Machine-learning estimates for materials that may not exist:

At the ML-DFT-r2SCAN level, a-Si0.64La0.33Ti0.03O1.835 (remark: a learned potential made the glass) shows a static relative permittivity of 10.3.